Estimates from a network trained on simulations for materials that may not exist:

ML-r2SCAN run on La₄YC₁₀ (space group Fmmm, no. 69) finished: T_Debye = 376 K
ML-r2SCAN+rVV10 run on orthorhombic Mo₂C(101)/tetragonal Ga₂AsP(100) [zincblende (110)] interface finished: minimum distance across the interface d_min = 2.11 Å
ML-r2SCAN+rVV10 run on Sc₂Te₂S (space group P1̄, no. 2) finished: lattice vibrational free energy at 1000 K = -412 meV per atom
ML-r2SCAN run on Ca2Cu3Ga (space group P63/mmc) finished: N(EF) = 0.465 per eV per atom
ML-r2SCAN run on FrKSnO3 (space group C2/c) finished: volume = 20.6 Å³ per atom
ML-r2SCAN with HSE06's shift run on glassy Te₀.₇₃Ca₀.₂₇O₁.₇₃ (remark: a learned potential made the glass; this method failed a lab check) finished: index of refraction (n) for 633 nm light = 2.035
ML-r2SCAN+rVV10 run on γ′-Cu₃Al(100)/cubic RbCl(100) interface finished: interfacial dipole = 1.54 eV
ML-r2SCAN+rVV10 with HSE06 band edges run on Te₂O₃F₂ (space group P1̄, no. 2), N at the Te position, in the growth that favours it most (remark: further charges may be stable) finished: E_f(q = -1, EF = E_VBM) = 5.80 eV
ML-r2SCAN run on Cu₅Ni₁₂Ag₃Sb₃Pt₁₃ (space group P2₁/m, no. 11) finished: Fermi-surface rms average of vF = 3.17 ×10⁵ m/s
ML-r2SCAN+rVV10 run on K₃AsS₃ (space group P2₁3, no. 198) finished: cohesive energy per atom = 3.27 eV atom⁻¹
ML-r2SCAN run on Hf₁₂MnCo₈Rh₃ (space group P3m1, no. 156) finished: perceptual lightness L* = 74.4
ML-r2SCAN+U run on Ba₃V₂CrSi₁₂O₃₀ (space group Cm, no. 8) finished: bulk modulus of elasticity = 69 GPa
ML-r2SCAN+U run on CsScP₂O₇ (space group P2₁/c, no. 14) finished: vl = 5.34 km/s
ML-r2SCAN+rVV10 with HSE06 band edges run on WC-type ZrTe(101̄1) contact on trigonal TiS₂(0001) (remark: this method failed a lab check) finished: hole barrier height = 0.35 eV
ML-r2SCAN run on GdIr₄Si₄ (space group P4₂/n, no. 86) finished: slope of ln(magnetic moment) vs. ln(volume) = -0.01
ML-r2SCAN run on Pd₁₂Si₃Ga (space group P4/mmm, no. 123) finished: figure of merit ρ0λ = 19.8 ×10⁻¹⁶ Ω m²
ML-r2SCAN run on Yb2Nb5Co2Si4Au4 (space group P3m1) finished: cohesive energy per atom = 5.12 eV atom⁻¹
ML-HSE06 run on K₈Te₆Se₉S₂O₃ (space group Pmm2, no. 25) finished: bandgap calculated with spin–orbit coupling (SOC) = 1.11 eV
ML-r2SCAN run on LiScGeSe4 (space group Imma) finished: mean phonon frequency = 167 1/cm
ML-r2SCAN+rVV10 run on HgSn₂F₂ (space group P4/mbm, no. 127) finished: ρλ figure of merit along the worst transport axis = 102 ×10⁻¹⁶ Ω m²
ML-r2SCAN run on Ba₃AlSr (space group Pm3̄m, no. 221) finished: elastic anisotropy (universal index) = 0.48
ML-r2SCAN+U run on ZnTa2O5 (space group Cmcm) finished: elastic constant C12 = 130 GPa
ML-r2SCAN+rVV10 run on Ba₂AgAsS (space group P6₃/mmc, no. 194) finished: effective electron mass in the c direction = 0.98 m_0
ML-r2SCAN+rVV10 run on PuZr₇VP₇Se₃₂ (space group Cmc2₁, no. 36) finished: formation energy with SOC = -0.88 eV atom⁻¹
ML-r2SCAN run on AuAlAsTe₄ (space group Imma, no. 74) finished: lowest bare plasma energy over all polarisations = 2.06 eV
ML-r2SCAN with spin–orbit coupling run on SnLa₂Se₄ (space group C2/c, no. 15) finished: energy separation of the spin-split valence bands = 0.00 meV
ML-HSE06 run on Si16TeS31 (space group C2) finished: sub-bandgap reflectance = 0.130
ML-r2SCAN run on Lu6Si2Sn (space group Immm) finished: daylight transmission at 10 nm thickness = 26.0 %
ML-r2SCAN run on Ti₇Si₃H₂ (space group Cmmm, no. 65) finished: N(EF) = 0.544 per eV per atom
ML-r2SCAN shifted to the HSE06 gap run on Mg4Zn3Ni3Te2S8 (space group Ama2) finished: ideal solar cell efficiency for a 0.5 μm thick absorber with direct absorption only = 18.4 %
ML-r2SCAN run on AcAu3Ga2 (space group Pnma) finished: bulk/shear modulus ratio = 3.28
ML-r2SCAN run on Ni₄IrPt₁₃Au₅ (space group R3m, no. 160) finished: electronic DOS at the Fermi energy = 0.79 per eV per atom